Estimated by a model fitted to DFT

crystal	theory	remark	ideal work of separation [J/m2]
HfN(100) grown on hexagonal MoS2(0001)	ML-estimated r2SCAN+rVV10	this method failed a lab check: work of separation	1.21
Ti2N(111) grown on Li(100)	ML-estimated r2SCAN+rVV10	-	1.8
NbGe2(0001) grown on AgCoO2(0001)	ML-estimated r2SCAN+rVV10	this method failed a lab check: work of separation	2.17
Fm-3m Ag(100) on R-3m Sr2NI(10-14)	ML-estimated r2SCAN+rVV10	this method failed a lab check: work of separation	0.82
LaNi2(100) grown on Ti3AlC2(0001)	ML-estimated r2SCAN+rVV10	-	3.49
K(100) grown on LuS(100)	ML-estimated r2SCAN+rVV10	-	0.34
LaGaO3(100) grown on Ga2AsP(100) [zincblende (110)]	ML-estimated r2SCAN+rVV10	-	1.53
ZrN(100) grown on CdTe(110)	ML-estimated r2SCAN+rVV10	this method failed a lab check: work of separation	0.85
FeNi3(100) grown on Mo3Te4(10-11)	ML-estimated r2SCAN+rVV10	-	2.08
Bi4Si3O12(100) grown on GeAsSe(001)	ML-estimated r2SCAN+rVV10	-	0.23
Hf(0001) on LaOBr(001) (matlockite structure)	ML-estimated r2SCAN+rVV10	this method failed a lab check: a work of adhesion's change between two substrates	0.62
TbMg(111) grown on Ge(111)	ML-estimated r2SCAN+rVV10	this method failed a lab check: work of separation	2.52
LuRh2(100) grown on MgS(100)	ML-estimated r2SCAN+rVV10	this method failed a lab check: work of separation	1.5
PdSi(101) grown on WSi2(001)	ML-estimated r2SCAN+rVV10	-	2.73
FePt(001) grown on Ir3Si(110)	ML-estimated r2SCAN+rVV10	-	6.39
Pm-3m MgAu(110) on P3221 SiO2(10-11)	ML-estimated r2SCAN+rVV10	this method failed a lab check: work of separation	2.18